Properties predicted by machine learning for materials that may not exist (not calculations).

We ran ML-r²SCAN on K4ZrSi7As12 in #15 (temperature: 300) and found that its isotope-pure κph at T = 300 K, averaged over directions (BTE, r2SCAN) is 0.88 W m⁻¹ K⁻¹.
When Li3V2Ag3Te4S4 in #81 is calculated with ML-r2SCAN+rVV10, the isotope-pure κph at T = 300 K, averaged over directions (BTE, r2SCAN) is 1.17 W m⁻¹ K⁻¹.
We ran ML-r2SCAN+rVV10 on BaMg2MnCdSe2O3 in #63 (at 300 K) and found that its kL (no isotope scattering) is 2.32 W m⁻¹ K⁻¹.
We ran ML-r2SCAN+rVV10 on Pb2CuO2Br2 in #139 (at 300 K) and found that its kL (no isotope scattering) is 2.25 W m⁻¹ K⁻¹.
When AlNbO3 in #4 (temperature: 300) is calculated with ML-r²SCAN, the isotope-pure κph at T = 300 K, averaged over directions (BTE, r2SCAN) is 28.4 W m⁻¹ K⁻¹.
We ran ML-r²SCAN on LiCu3ZrSe4 in #215 (temperature: 300) and found that its isotope-pure κph at T = 300 K, averaged over directions (BTE, r2SCAN) is 2.81 W m⁻¹ K⁻¹.
When Ba9SnO10 in #4 (at 300 K) is calculated with ML-r²SCAN, the kL (no isotope scattering) is 0.94 W m⁻¹ K⁻¹.
We ran ML-r²SCAN on Hg2ZnO3 in #1 (at 300 K) and found that its kL (no isotope scattering) is 2.78 W m⁻¹ K⁻¹.
We ran ML-r²SCAN on LiAlW2Ge3N8 in Pm (temperature: 300) and found that its isotope-pure κph at T = 300 K, averaged over directions (BTE, r2SCAN) is 95 W m⁻¹ K⁻¹.
We ran ML-r²SCAN on Cu2CdSiTe4 in #31 (at 300 K) and found that its kL (no isotope scattering) is 4.0 W m⁻¹ K⁻¹.
When LiGdS2 in Pna21 (at 300 K) is calculated with ML-r²SCAN, the kL (no isotope scattering) is 3.5 W m⁻¹ K⁻¹.
When Ba3NpSb3O in #62 is calculated with ML-r2SCAN+rVV10, the isotope-pure κph at T = 300 K, averaged over directions (BTE, r2SCAN) is 1.65 W m⁻¹ K⁻¹.
When silver gallium telluride (AgGaTe2) in #122 is calculated with ML-r2SCAN+rVV10, the isotope-pure κph at T = 300 K, averaged over directions (BTE, r2SCAN) is 1.63 W m⁻¹ K⁻¹.
We ran ML-r²SCAN on YBiO3 in #15 (temperature: 300) and found that its isotope-pure κph at T = 300 K, averaged over directions (BTE, r2SCAN) is 1.96 W m⁻¹ K⁻¹.
When Li2GeF6 in I4/m (at 300 K) is calculated with ML-r²SCAN, the kL (no isotope scattering) is 3.05 W m⁻¹ K⁻¹.
We ran ML-r²SCAN on MgSmGaO4 in I4mm and found that its isotope-pure κph at T = 300 K, averaged over directions (BTE, r2SCAN) is 5.5 W m⁻¹ K⁻¹.